{"formula": "YAuSb2", "sg": "I4mm", "xc": "ML-r2SCAN meta-GGA", "Young's modulus [GPa]": 75}